Machine-learning estimates, not calculations

surrogate r²SCAN+rVV10 run on Cmcm Fe3Al2Si4(010) covered by Pm-3m YB6(110) finished: work of separation = 2.95 J/m²
surrogate r²SCAN+rVV10 run on film of Co(0001) on CuAl2-type Ta2B(101) (remark: this method has passed no lab check, and failed one on pairs that react) finished: work of separation = 4.47 J/m²
surrogate r²SCAN+rVV10 run on R-3m BaSiF6(10-10) covered by Pm-3n Mo3Si(100) (remark: this method failed a lab check: work of separation) finished: work of separation = 0.46 J/m²
surrogate r²SCAN+rVV10 run on Fm-3m SrO(100) covered by Fm-3m Pt(110) (remark: this method failed a lab check: work of separation) finished: work of separation = 1.39 J/m²
surrogate r²SCAN+rVV10 run on R3m MoS2(0001) covered by Fm-3m Co(110) (remark: this method failed a lab check: work of separation) finished: work of separation = 1.26 J/m²
surrogate r²SCAN+rVV10 run on P63/mmc CuAlO2(10-10) covered by P63/mmc Mg(0001) (remark: this method failed a lab check: work of separation) finished: work of separation = 0.77 J/m²
surrogate r²SCAN+rVV10 run on Cmcm YGe3(010) on F-43m GaAs(110) (remark: this method failed a lab check: work of separation) finished: work of separation = 1.66 J/m²
surrogate r²SCAN+rVV10 run on film of Ca(001) on rock salt-type VN(001) (remark: this method has passed no lab check, and failed one on pairs that react) finished: work of separation = 1.47 J/m²
surrogate r²SCAN+rVV10 run on Sr(001) on TiC(110) (rock salt structure) (remark: this method has passed no lab check, and failed one on pairs that react) finished: work of separation = 2.21 J/m²
surrogate r²SCAN+rVV10 run on R-3m GaGeTe(0001) covered by Im-3m V(110) (remark: this method failed a lab check: work of separation) finished: work of separation = 1.41 J/m²
surrogate r²SCAN+rVV10 run on Pm-3m PbTiO3(100) covered by Fd-3m SrPd2(100) (remark: this method failed a lab check: work of separation) finished: work of separation = 1.82 J/m²
surrogate r²SCAN+rVV10 run on film of Ag(001) on scheelite-type PbWO4(101) (remark: this method failed a lab check: a work of adhesion's change between two substrates) finished: work of separation = 0.6 J/m²
surrogate r²SCAN+rVV10 run on Fm-3m Rb2Te(110) covered by Pmc21 InGaN2(100) [wurtzite (11-20)] finished: work of separation = 0.66 J/m²
surrogate r²SCAN+rVV10 run on Fd-3m PrPt2(100) covered by P-421c Pd4S(110) finished: work of separation = 3.58 J/m²
surrogate r²SCAN+rVV10 run on R-3m RbTbSe2(10-14) covered by Fm-3m Co(110) (remark: this method failed a lab check: work of separation) finished: work of separation = 1.24 J/m²
surrogate r²SCAN+rVV10 run on I-42d AgAlS2(101) on I-42m Cu2CdGeSe4(001) finished: work of separation = 0.51 J/m²
surrogate r²SCAN+rVV10 run on film of Tl(0001) on rhenium diboride-type ReB2(11−20) (remark: this method has passed no lab check, and failed one on pairs that react) finished: work of separation = 1.99 J/m²
surrogate r²SCAN+rVV10 run on In(101) on ReO3(110) (rhenium trioxide structure) (remark: this method has passed no lab check, and failed one on pairs that react) finished: work of separation = 0.83 J/m²
surrogate r²SCAN+rVV10 run on F-43m BP(100) on Fm-3m CeO2(111) finished: work of separation = 2.62 J/m²
surrogate r²SCAN+rVV10 run on Pa-3 PtAs2(100) covered by Fm-3m MgO(100) finished: work of separation = 0.52 J/m²
surrogate r²SCAN+rVV10 run on Im-3m K(111) on R-3m Bi2Te2S(0001) (remark: this method failed a lab check: work of separation) finished: work of separation = 0.92 J/m²
surrogate r²SCAN+rVV10 run on Pnma NiSi(001) on Pm-3m CoAl(110) finished: work of separation = 3.51 J/m²
surrogate r²SCAN+rVV10 run on I4/mmm Pt2Si(112) covered by Pmmn Ag3Sn(100) finished: work of separation = 2.27 J/m²
surrogate r²SCAN+rVV10 run on Fm-3m Rb2Se(110) covered by P63/mmc Ti3SiC2(0001) (remark: this method failed a lab check: work of separation) finished: work of separation = 1.09 J/m²
surrogate r²SCAN+rVV10 run on Fm-3m SrS(100) covered by P63/mmc LaSeF(10-12) finished: work of separation = 0.9 J/m²
surrogate r²SCAN+rVV10 run on I-43d Y2C3(110) covered by Im-3m Li(100) finished: work of separation = 1.62 J/m²
surrogate r²SCAN+rVV10 run on P4/mmm NbIr(110) covered by Pm-3n Mo3Si(100) finished: work of separation = 4.91 J/m²
surrogate r²SCAN+rVV10 run on Pna21 MgSiN2(120) covered by P4/mbm Hf3Si2(111) (remark: this method failed a lab check: work of separation) finished: work of separation = 2.34 J/m²
surrogate r²SCAN+rVV10 run on film of Sn(100) on ζ-Fe2N-type W2C(101) (remark: this method has passed no lab check, and failed one on pairs that react) finished: work of separation = 2.47 J/m²
surrogate r²SCAN+rVV10 run on F-43m AlAs(111)A on R-3m TlBiTe2(0001) finished: work of separation = 0.42 J/m²
surrogate r²SCAN+rVV10 run on Fd-3m ScNi2(111) covered by P63/mmc C(0001) finished: work of separation = 1.23 J/m²
surrogate r²SCAN+rVV10 run on Im-3m Mo(100) covered by Pm-3m MgAu(111) finished: work of separation = 3.04 J/m²